compound & space group & system & theory & remark & result \\
\hline
Al2FeMn4Zn & P4/mmm, #123 & - & ML-r²SCAN & - & Drude plasma energy ħΩ_p 3.7 eV \\
amorphous HfO2–IrMg interface & - & - & ML-r²SCAN & a learned potential made the glass & unrelaxed work of separation 2.7 J m⁻² \\
CaLa2SnC & Fmm2 & - & ML-r2SCAN, quasi-harmonic to first order & - & mean linear thermal expansion coefficient at room temperature from r2SCAN 10 ×10⁻⁶ K⁻¹ \\
monolayer WSe2 contacted by Sb(0001) & - & - & ML-r2SCAN+rVV10 with HSE06 band edges & this method failed a lab check & n-SBH 0.6 eV \\
amorphous SiO2/HfO2 with an oxide layer of 50% Rb and 50% Ti & - & - & ML-r²SCAN & a learned potential made the glass; this method failed a lab check; the HfO2 is largely crystalline & ΔV_T -1.13 V \\
Rb4P2Te5 & P-1 & - & ML-r2SCAN+rVV10 & - & effective mass (holes) 2.7 m0 \\
amorphous SiO2/HfO2 with an oxide layer of 75% Li and 25% Ho & - & - & ML-r²SCAN & a learned potential made the glass; this method failed a lab check; the HfO2 is largely crystalline & ΔV_T -0.76 V \\
monolayer GaSe contacted by TiS2 & - & - & ML-r2SCAN+rVV10 & - & unrelaxed work of separation W_sep 0.2 J m⁻² \\
In0.625Al0.375P–ZnSe0.1875Te0.8125 heterointerface grown on GaSb(001) & - & - & ML-HSE06 with spin–orbit coupling & this method failed a lab check & valence-band offset (In0.625Al0.375P minus ZnSe0.1875Te0.8125) -0.2 eV \\
RbScSe2 & Pnnm & - & ML-r²SCAN & without LO-TO splitting & ω_max(Γ) 269 cm⁻¹ \\
KN2Ni2 & I4/mcm, #140 & - & ML-PBEsol & - & formation energy per atom 0.0 eV atom⁻¹ \\
Cs3Ga2(AsO4)3 & Cmc21 & Cs on Ga's site, in the growth that favours it most & ML-r2SCAN with HSE06 band edges & further charges may be stable & formation energy (E_F = E_g/2) 4.0 eV \\